Output of a DFT surrogate for materials that may not exist (not simulated directly).

## amorphous germanium yttrium oxide (Ge0.69Y0.31O1.845)
ML-r²SCAN+rVV10 results
remark: a learned potential made the glass
formation energy E_f: -2.36 eV atom⁻¹

## amorphous Si44Sb28Ga28 oxide
ML-r²SCAN+rVV10 results
remark: a learned potential made the glass
formation energy E_f: -2.26 eV atom⁻¹